Estimated by a model fitted to DFT

bulk 2H-MoS2, nearest-neighbor pair of a beryllium atom at an interstitial site and a Cl_S substitution; ML-predicted HSE06; binding energy associated with Cl_S(0) + Be_i(0) → Cl_S–Be_i(0): 0.43 eV
bixbyite In2O3, Li-on-In substitution directly beside a single Hf atom replacing In; surrogate HSE06; binding energy for Hf_In(+1) + Li_In(-1) → Hf_In–Li_In(0): 0.67 eV